Surrogate-model predictions

[ML-predicted r²SCAN+rVV10] LaCd(100) [Pm-3m]/Y3TaO7(010) [C222_1] (remark: this method failed a lab check: work of separation): work of separation = 1.41 J m⁻²
[ML-predicted r²SCAN+rVV10] ruthenium(0001) [P6_3/mmc]/CsHgF3(100) [Pm-3m] (remark: this method failed a lab check: work of separation): work of separation = 2.01 J m⁻²